Neural-network predictions for materials that may not exist (not calculations):

non-crystalline Ge$_{6}$P$_{10}$Se$_{84}$ | ML-DFT-r2SCAN (remark: a learned potential made the glass) | static dielectric constant: 9
amorphous Si72Ta28 oxide | ML-DFT-r2SCAN (remark: a learned potential made the glass) | static dielectric constant: 6.2
non-crystalline Ge$_{15}$Se$_{52}$Si$_{33}$ | ML-DFT-r2SCAN (remark: a learned potential made the glass) | static dielectric constant: 10
non-crystalline Zn$_{0.44}$Sn$_{0.35}$Ta$_{0.21}$O$_{1.665}$ | ML-DFT-r2SCAN (remark: a learned potential made the glass) | static dielectric constant: 16
non-crystalline Si$_{0.71}$B$_{0.22}$Al$_{0.07}$O$_{1.855}$ | ML-DFT-r2SCAN (remark: a learned potential made the glass) | static dielectric constant: 3.8
amorphous Si80Ba9Ti6B5 oxide | ML-DFT-r2SCAN (remark: a learned potential made the glass) | static dielectric constant: 5.2
amorphous Ti68Mg32 oxide | ML-DFT-r2SCAN (remark: a learned potential made the glass) | static dielectric constant: 24
non-crystalline La$_{0.6}$Hf$_{0.25}$Zr$_{0.1}$Si$_{0.05}$O$_{1.7}$ | ML-DFT-r2SCAN (remark: a learned potential made the glass) | static dielectric constant: 23
amorphous Al70Zr30 oxynitride with 32% N | ML-DFT-r2SCAN (remark: a learned potential made the glass) | static dielectric constant: 14
non-crystalline Ca$_{0.59}$Ge$_{0.41}$O$_{x}$N$_{y}$ (N/(N+O) = 0.05) | ML-DFT-r2SCAN (remark: a learned potential made the glass) | static dielectric constant: 12
amorphous Ta37Hf32Ni31 oxide | ML-DFT-r2SCAN (remark: a learned potential made the glass) | static dielectric constant: 18
non-crystalline Ge$_{64}$P$_{15}$Se$_{21}$ | ML-DFT-r2SCAN (remark: a learned potential made the glass) | static dielectric constant: 23
amorphous Ge27Fe55Te14S4 | ML-DFT-r2SCAN (remark: a learned potential made the glass) | static dielectric constant: 17
non-crystalline Zn$_{0.6}$In$_{0.24}$Hf$_{0.16}$O$_{1.28}$ | ML-DFT-r2SCAN (remark: a learned potential made the glass) | static dielectric constant: 15
amorphous Sn55Zn38Ge7 oxide | ML-DFT-r2SCAN (remark: a learned potential made the glass) | static dielectric constant: 14
amorphous Si90Al10 oxynitride with 6% N | ML-DFT-r2SCAN (remark: a learned potential made the glass) | static dielectric constant: 4.2
amorphous Hf48B36Nb8Zn8 oxide | ML-DFT-r2SCAN (remark: a learned potential made the glass) | static dielectric constant: 13
non-crystalline Si$_{0.74}$Li$_{0.26}$O$_{1.61}$ | ML-DFT-r2SCAN (remark: a learned potential made the glass) | static dielectric constant: 5.0
amorphous La52Sc30Hf18 oxide | ML-DFT-r2SCAN (remark: a learned potential made the glass) | static dielectric constant: 24
amorphous Si89B11 oxynitride with 31% N | ML-DFT-r2SCAN (remark: a learned potential made the glass) | static dielectric constant: 4.9
non-crystalline Ta$_{0.72}$Ti$_{0.28}$O$_{x}$N$_{y}$ (N/(N+O) = 0.2) | ML-DFT-r2SCAN (remark: a learned potential made the glass) | static dielectric constant: 25
non-crystalline La$_{0.66}$Si$_{0.34}$O$_{1.67}$ | ML-DFT-r2SCAN (remark: a learned potential made the glass) | static dielectric constant: 18
non-crystalline Al$_{0.56}$Ti$_{0.21}$Si$_{0.16}$P$_{0.07}$O$_{1.755}$ | ML-DFT-r2SCAN (remark: a learned potential made the glass) | static dielectric constant: 9
non-crystalline Si$_{0.66}$Ca$_{0.27}$Zr$_{0.07}$O$_{x}$N$_{y}$ (N/(N+O) = 0.05) | ML-DFT-r2SCAN (remark: a learned potential made the glass) | static dielectric constant: 7.5
non-crystalline Ta$_{0.51}$Nb$_{0.3}$Bi$_{0.19}$O$_{2.31}$ | ML-DFT-r2SCAN (remark: a learned potential made the glass) | static dielectric constant: 22
non-crystalline In$_{0.59}$Si$_{0.35}$Ta$_{0.06}$O$_{1.735}$ | ML-DFT-r2SCAN (remark: a learned potential made the glass) | static dielectric constant: 12
non-crystalline Ge$_{28}$Sb$_{7}$Se$_{27}$Si$_{38}$ | ML-DFT-r2SCAN (remark: a learned potential made the glass) | static dielectric constant: 16
non-crystalline Si$_{0.5}$Al$_{0.33}$Y$_{0.17}$O$_{x}$N$_{y}$ (N/(N+O) = 0.5) | ML-DFT-r2SCAN (remark: a learned potential made the glass) | static dielectric constant: 10
amorphous Ti52Co26P22 oxide | ML-DFT-r2SCAN (remark: a learned potential made the glass) | static dielectric constant: 16
non-crystalline In$_{0.9}$Ba$_{0.1}$O$_{x}$N$_{y}$ (N/(N+O) = 0.33) | ML-DFT-r2SCAN (remark: a learned potential made the glass) | static dielectric constant: 18
amorphous In21Se33S20Te26 | ML-DFT-r2SCAN (remark: a learned potential made the glass) | static dielectric constant: 22
non-crystalline Sb$_{69}$Te$_{31}$ | ML-DFT-r2SCAN (remark: a learned potential made the glass) | static dielectric constant: 42